Estimated by a model fitted to DFT

{"formula": "hexagonal technetium (10-10)/cubic ruthenium aluminide (100)", "xc": "surrogate r2SCAN+rVV10", "work per unit area to separate the interface into two free surfaces [J m-2]": 5.3}